Machine-learning estimates, not calculations

P6/mmm titanium diboride (10-12) on a P4/nmm bismuth oxychloride (001) substrate / estimated r2SCAN+rVV10 (remark: this method failed a lab check: work of separation) / work of separation W_sep 1.6 J/m²
interface between nickel monoaluminide (110) and osmium diboride (210) (ruthenium diboride type) / estimated r2SCAN+rVV10 (remark: this method has passed no lab check, and failed one on pairs that react) / work of separation W_sep 3.2 J/m²
Pm-3m praseodymium hexaboride (111) on a Pmmn copper germanide (100) substrate / estimated r2SCAN+rVV10 / work of separation W_sep 1.8 J/m²
P63/mmc Mg(0001) on P-3m1 Nd2O2S(0001) / estimated r2SCAN+rVV10 (remark: this method failed a lab check: work of separation) / work of separation W_sep 0.7 J/m²
I4/mcm Ta2Si(211) on I-4 Ti3Ge(110) / estimated r2SCAN+rVV10 / work of separation W_sep 3.7 J/m²
P-3m1 SrMg2N2(0001) on a C2/m manganese phosphorus trisulfide (001) substrate / estimated r2SCAN+rVV10 / work of separation W_sep 0.6 J/m²
Pnnm OsAs2(010) on an I-42d magnesium germanium phosphide (110) substrate / estimated r2SCAN+rVV10 / work of separation W_sep 1.8 J/m²
P3221 SiO2(10-10) on P-3m1 HfS2(0001) / estimated r2SCAN+rVV10 / work of separation W_sep 0.8 J/m²
P4/nmm CuMnAs(100) on a P6_3/mcm Zr5Si3(10-11) substrate / estimated r2SCAN+rVV10 / work of separation W_sep 2.7 J/m²
I4/mcm Ta5Si3(110) on F-43m AlSb(110) / estimated r2SCAN+rVV10 (remark: this method failed a lab check: work of separation) / work of separation W_sep 2.4 J/m²
P4/mmm TaRu(110) on a P6_3mc beryllium oxide (11-20) substrate / estimated r2SCAN+rVV10 (remark: this method failed a lab check: work of separation) / work of separation W_sep 1.4 J/m²
interface between indium(101) and tungsten monoboride (110) (α-MoB type) / estimated r2SCAN+rVV10 (remark: this method has passed no lab check, and failed one on pairs that react) / work of separation W_sep 1.9 J/m²
R-3m LiPb(01-12) on P-4m2 CdZnTe2(112) [zincblende (110)] / estimated r2SCAN+rVV10 (remark: this method failed a lab check: work of separation) / work of separation W_sep 0.6 J/m²
Fm-3m nickel(111) on a Pnnm tetraindium triselenide (010) substrate / estimated r2SCAN+rVV10 (remark: this method failed a lab check: work of separation) / work of separation W_sep 1 J/m²
Im-3m tungsten(100) on a Pm-3m ScPt(111) substrate / estimated r2SCAN+rVV10 / work of separation W_sep 4.2 J/m²
P6_3/mcm Hf5Al3N(0001) on a R-3m La2GeI2(0001) substrate / estimated r2SCAN+rVV10 (remark: this method failed a lab check: work of separation) / work of separation W_sep 1 J/m²
P6/mmm ytterbium disilicide (11-21) on an I-42d CuBS2(110) substrate / estimated r2SCAN+rVV10 (remark: this method failed a lab check: work of separation) / work of separation W_sep 1.3 J/m²
P63/mmc MnBi(10-10) on Fm-3m SnF3(100) / estimated r2SCAN+rVV10 (remark: this method failed a lab check: work of separation) / work of separation W_sep 0.7 J/m²
interface between aluminum(001) and zirconium nitride (001) (rock salt type) / estimated r2SCAN+rVV10 (remark: this method has passed no lab check, and failed one on pairs that react) / work of separation W_sep 1.8 J/m²
P6_3/mmc technetium(0001) on a Pm-3m LuPd(110) substrate / estimated r2SCAN+rVV10 / work of separation W_sep 3.7 J/m²
Pm-3n Nb3Au(100) on a P6/mmm hafnium diboride (11-20) substrate / estimated r2SCAN+rVV10 / work of separation W_sep 5 J/m²
interface between vanadium(110) and W-terminated tungsten carbide (0001) (tungsten carbide type) / estimated r2SCAN+rVV10 (remark: this method has passed no lab check, and failed one on pairs that react) / work of separation W_sep 6.1 J/m²
R-3 zinc metatitanate (0001) on a F-43m aluminum antimonide (111)A substrate / estimated r2SCAN+rVV10 / work of separation W_sep 1.4 J/m²
I4/mmm TiAl3(001) on I41/amd YSi2(001) / estimated r2SCAN+rVV10 / work of separation W_sep 3.8 J/m²